Crystal & Symmetry & Method & Efficiency of an ideal solar cell 0.5 μm thick by direct absorption [%] \\
\hline
Mo$_{4}$Gd$_{2}$O$_{15}$ & P$\bar{1}$, #2 & ML-r2SCAN shifted to the HSE06 gap & 0.0 \\
KNaSiAs2 & P21/c & ML-r2SCAN shifted to the HSE06 gap & 16.1 \\
FrKV$_{2}$O$_{6}$ & C2/m, #12 & ML-r2SCAN shifted to the HSE06 gap & 0.0 \\
AlScYLaO$_{6}$ & P$\bar{1}$, #2 & ML-r2SCAN shifted to the HSE06 gap & 0.0 \\
NiAgF$_{3}$ & Pnma, #62 & ML-r2SCAN+U shifted to the HSE06 gap & 0.0 \\
SrGaFeTiO6 & P-1 & ML-r2SCAN+U shifted to the HSE06 gap & 0.3 \\
zinc chloride & Pbca, #61 & ML-r2SCAN shifted to the HSE06 gap & 0.0 \\
MgAl2Te4 & I-4 & ML-r2SCAN+rVV10 shifted to the HSE06 gap & 3.4 \\
SrKAsCl$_{6}$ & P312, #149 & ML-r2SCAN+rVV10 shifted to the HSE06 gap & 0.0 \\
TaScAs2O7 & P-1, #2 & ML-r2SCAN shifted to the HSE06 gap & 0.1 \\
Tl2ThSnTe4 & P2/m & ML-r2SCAN+rVV10 shifted to the HSE06 gap & 16.7 \\
KSrYB$_{2}$O$_{6}$ & P2$_{1}$/m, #11 & ML-r2SCAN shifted to the HSE06 gap & 0.0 \\
RuLaBa$_{2}$O$_{6}$ & P2$_{1}$/c, #14 & ML-r2SCAN+U shifted to the HSE06 gap & 5.6 \\
Au$_{3}$Fr$_{2}$Br$_{5}$F$_{10}$ & C2/c, #15 & ML-r2SCAN shifted to the HSE06 gap & 7.8 \\
C$_{12}$H$_{16}$ClN & P2$_{1}$, #4 & ML-r2SCAN+rVV10 shifted to the HSE06 gap & 0.0 \\
AgYTeS & P2$_{1}$, #4 & ML-r2SCAN shifted to the HSE06 gap & 17.8 \\